Surrogate-model predictions

surrogate r2SCAN+rVV10 predicts that the NbIr$_3$(111)/rhombohedral MoS$_2$(0001) interface (remark: this method failed a lab check: work of separation) has a W$_{sep}$ of 1.66 J m⁻². surrogate r2SCAN+rVV10 predicts that the LaTe(100)/YZn(110) interface has a W$_{sep}$ of 1.25 J m⁻². surrogate r2SCAN+rVV10 gives Fm-3m Th(111) on I41/amd ThSiO4(100) (remark: this method failed a lab check: work of separation) a W$_{sep}$ of 1.49 J m⁻². surrogate r2SCAN+rVV10 gives the Si(110)/YNiSb(110) interface a W$_{sep}$ of 2.21 J m⁻². surrogate r2SCAN+rVV10 predicts that the MoSi$_2$(101)/CaSO$_4$(100) interface (remark: this method failed a lab check: work of separation) has a W$_{sep}$ of 0.43 J m⁻². surrogate r2SCAN+rVV10 gives the TiB$_2$(10$\bar{1}$1)/LiGa(110) interface a W$_{sep}$ of 2.16 J m⁻². surrogate r2SCAN+rVV10 predicts that the TiRu(100)/Sr$_2$TiO$_4$(001) interface (remark: this method failed a lab check: work of separation) has a W$_{sep}$ of 1.51 J m⁻². surrogate r2SCAN+rVV10 predicts that the ScS(100)/NdZn(100) interface has a W$_{sep}$ of 1.7 J m⁻². surrogate r2SCAN+rVV10 gives the Si$_2$N$_2$O(010)/KNdTe$_2$(10$\bar{1}$4) interface a W$_{sep}$ of 1.46 J m⁻². surrogate r2SCAN+rVV10 predicts that the HoHg(100)/Pd(111) interface has a W$_{sep}$ of 4.38 J m⁻². surrogate r2SCAN+rVV10 gives the SrPd$_2$(100)/Ba$_2$ZrS$_4$(001) interface (remark: this method failed a lab check: work of separation) a W$_{sep}$ of 1.16 J m⁻². surrogate r2SCAN+rVV10 predicts that Pm-3m YZn(100) on P21/m HfSe3(101) (remark: this method failed a lab check: work of separation) has a W$_{sep}$ of 3.52 J m⁻². surrogate r2SCAN+rVV10 gives Pnma Nb2C(100) on Pnma Ca2Sn(001) (remark: this method failed a lab check: work of separation) a W$_{sep}$ of 1.95 J m⁻². surrogate r2SCAN+rVV10 gives Pm-3m LaZn(111) on Pmc21 AlGaN2(010) [wurtzite (10-10)] (remark: this method failed a lab check: work of separation) a W$_{sep}$ of 2.07 J m⁻². surrogate r2SCAN+rVV10 predicts that the OsP$_2$(010)/SrBiO$_3$(011) interface has a W$_{sep}$ of 1.52 J m⁻². surrogate r2SCAN+rVV10 gives the PrScO$_3$(100)/Sr$_2$Sn(001) interface a W$_{sep}$ of 1.07 J m⁻². surrogate r2SCAN+rVV10 gives the BeTe(110)/YCuO$_2$(11$\bar{2}$0) interface a W$_{sep}$ of 1 J m⁻². surrogate r2SCAN+rVV10 gives the Tl(0001)/baddeleyite-structured HfO$_2$(111) interface (remark: this method failed a lab check: a work of adhesion's change between two substrates) a W$_{sep}$ of 0.5 J m⁻². surrogate r2SCAN+rVV10 gives F-43m ScAuSn(110) on P-43m Cu3NbS4(110) a W$_{sep}$ of 1.41 J m⁻². surrogate r2SCAN+rVV10 predicts that the CoSi(100)/NbSe$_2$(0001) interface has a W$_{sep}$ of 1.35 J m⁻². surrogate r2SCAN+rVV10 predicts that the Fe$_3$Al(100)/cubic La(100) interface has a W$_{sep}$ of 2.76 J m⁻². surrogate r2SCAN+rVV10 gives the ZnV$_2$O$_6$(201)/BaGeF$_6$(01$\bar{1}$2) interface a W$_{sep}$ of 0.66 J m⁻². surrogate r2SCAN+rVV10 gives the AlF$_3$(10$\bar{1}$1)/GaPO$_4$(0001) interface a W$_{sep}$ of 1.79 J m⁻². surrogate r2SCAN+rVV10 predicts that P-3m1 SiTe2(01-11) on Im-3m Fe(110) has a W$_{sep}$ of 2.82 J m⁻².